{"formula": "Co₂SnZn", "sg": "#63", "xc": "ML-DFT-r2SCAN", "absorption cross section per unit volume of a small sphere in water from 700 to 1350 nm [μm²/μm³]": 5.41}